A machine-learned model estimated all of the following values to approximate the stated functional; they are not calculations or measurements. Some random noise has been added.

The value we adopt for the surrogate r2SCAN meta-GGA dopant segregation energy (positive if the dopant prefers the semiconductor interior to every interface site) of one fluorine atom in an interstitial position placed at the Hf5Ge3-on-SiGe (001) interface (remark: an idealized interface) is -1.4 eV.
The predicted pair binding energy (neutral defects, isolated defects minus complex) for Mo on Ge's site next to interstitial Au in rutile GeO2 (P42/mnm), using surrogate HSE06 hybrid DFT, is 1.11 eV.
The value we adopt for the surrogate HSE06 hybrid DFT total neutral-cluster binding energy of the vacancy-dopant cluster NZn2V in diamond-cubic germanium (No. 227) is 3.66 eV.
Surrogate r2SCAN meta-GGA puts the relaxed interfacial work of separation for Pt (001) in contact with SrHfO3 (001) across an interface containing a sheet density of 1.3e15 chlorine atoms per cm² (remark: not checked against measurements) at about 1.3 J/m^2.
[surrogate r2SCAN meta-GGA] The segregation energy (minimum dopant energy over interface sites minus its energy within the semiconductor) for substitutional aluminum at the interface that SiGe (001) forms with Er (remark: an idealized interface) is about -0.4 eV.
Surrogate HSE06 hybrid DFT puts the pair binding energy (> 0 is attractive) for neutral pair from neutral constituents for a bismuth-on-oxygen substitution adjacent to a titanium-on-cerium substitution in ceria (cerium(IV) oxide) at 4.3 eV.
With surrogate r2SCAN meta-GGA, the relaxed work of separation for Hf-terminated HfB2 (0001) coated with W (110), with fluorine at an areal density of 9.4 nm^-2 at the boundary (remark: not checked against measurements) is 0.1 J/m^2.
Density functional theory with surrogate r2SCAN+rVV10 puts the work of separation (relaxed separated slabs minus the joined interface, per unit area, with the impurity on its preferred side) for Al (111) in contact with Ti-terminated Ti5Si3 (0001) across an interface containing carbon impurities at 6.3e14 cm⁻² (remark: this method has passed no lab check, and failed one on pairs that react) at about 2.3 J/m^2.
With the surrogate r2SCAN+rVV10 functional, the relaxed separation energy per unit area for a layer of Cd (0001) on a substrate of RhSi (001) with 11.0 atoms of hydrogen per square nanometre sandwiched between them (remark: this method has passed no lab check, and failed one on pairs that react) works out to 0.96 J/m^2.
For the Cr_Si–Wᵢ pair in Si, we find the surrogate HSE06 hybrid DFT binding energy (positive if they attract) (between neutral defects) to be 2.4 eV.
According to surrogate r2SCAN meta-GGA, the work of separation after relaxation for Ta3N5 (110) coated with Pt (111), with oxygen at 11.6 atoms per nm² at the boundary (remark: not checked against measurements) equals 0.9 J/m^2.
Within surrogate HSE06 hybrid DFT, the association energy for neutral pair from neutral constituents (positive means attraction) for Nb_i-Cl_C in diamond (carbon) comes to about 3.95 eV.
For a Ti interstitial defect paired with a Nb-for-B substitution in zincblende boron nitride, we find the surrogate HSE06 hybrid DFT Eb (neutral pair from neutral constituents, positive means attraction) to be about 1.15 eV.
In this work, the binding energy (positive if they attract) (between neutral defects) for interstitial H next to interstitial Mn in CuAu-I ordered InGaAs2 (P-4m2, an ordered alloy) at the surrogate HSE06 hybrid DFT level is 2.1 eV.
